A fitted model's guesses (not first-principles results).

| formula | space group | method | shear modulus G [GPa] |
|---|---|---|---|
| LuCo3CuB | P6/mmm | ML-r²SCAN | 68 |